Estimated by a model fitted to DFT

wurtzite GaN, Cl$_{N}$-Cl$_{i}$ complex / ML-predicted HSE06 (remark: shallow levels aren't counted) / transition level below conduction band (+3/+1): 1.86 eV